Estimated by a model fitted to DFT

Task: estimate the ML-r2SCAN+rVV10 result for LiH(100) [Fm$\bar{3}$m] covered by VTc(100) [Pm$\bar{3}$m] (remark: this method failed a lab check: work of separation).
Answer: work of separation 1.5 J/m²

Task: estimate the ML-r2SCAN+rVV10 result for NbAs$_2$(20$\bar{1}$) [C2/m] covered by TaMoN(001) [P4/nmm].
Answer: work of separation 1.6 J/m²

Task: estimate the ML-r2SCAN+rVV10 result for ZnCr$_2$O$_4$(100) [Fd$\bar{3}$m] covered by ThN(100) [Fm$\bar{3}$m] (remark: this method failed a lab check: work of separation).
Answer: work of separation 3.3 J/m²

Q: What does ML-r2SCAN+rVV10 give for P-4m2 HgCdTe2(100) [zincblende (110)] on P-43m Cu3TaSe4(110)?
A: The work of separation is 0.5 J/m².

Q: What does ML-r2SCAN+rVV10 give for TiC(100) [Fm$\bar{3}$m] covered by CrSb(10$\bar{1}$0) [P6$_3$/mmc]?
A: The work of separation is 1.9 J/m².

Task: estimate the ML-r2SCAN+rVV10 result for TiAl(110) [P4/mmm] covered by Cr$_5$B$_3$(112) [I4/mcm].
Answer: work of separation 4.2 J/m²

Task: estimate the ML-r2SCAN+rVV10 result for Pd(110) [Fm$\bar{3}$m] covered by Hf(0001) [P6$_3$/mmc].
Answer: work of separation 5.7 J/m²

Task: estimate the ML-r2SCAN+rVV10 result for the Co(0001)/polar orthorhombic hafnia-structured HfO$_2$(110) interface (remark: this method failed a lab check: a work of adhesion's change between two substrates).
Answer: work of separation 1.8 J/m²

Q: What does ML-r2SCAN+rVV10 give for Ni(001) on ZrO2-ended BaZrO3(001) (cubic perovskite structure) (remark: this method failed a lab check: a work of adhesion's change between two substrates)?
A: The work of separation is 1.7 J/m².

Task: estimate the ML-r2SCAN+rVV10 result for SrZrO$_3$(100) [Pm$\bar{3}$m] covered by FeP$_2$(101) [Pnnm].
Answer: work of separation 1.8 J/m²

Task: estimate the ML-r2SCAN+rVV10 result for MgAu(110) [Pm$\bar{3}$m] covered by TaN(100) [Fm$\bar{3}$m].
Answer: work of separation 1.9 J/m²

Q: What does ML-r2SCAN+rVV10 give for P63/mmc MnSb(10-11) on R-3m Ti8C5(01-12)?
A: The work of separation is 2.7 J/m².

Task: estimate the ML-r2SCAN+rVV10 result for Ni$_3$Sn$_4$(20$\bar{1}$) [C2/m] covered by Ga(111) [Cmce].
Answer: work of separation 2.1 J/m²

Task: estimate the ML-r2SCAN+rVV10 result for Pnma TiB(001) on Fdd2 Ba3P4(010) (remark: this method failed a lab check: work of separation).
Answer: work of separation 2 J/m²

Task: estimate the ML-r2SCAN+rVV10 result for KI(100) [Fm$\bar{3}$m] covered by SrZn$_2$P$_2$(0001) [P$\bar{3}$m1].
Answer: work of separation 0.4 J/m²

Task: estimate the ML-r2SCAN+rVV10 result for Fm-3m HfB12(100) on Fm-3m ZrC(100).
Answer: work of separation 3.2 J/m²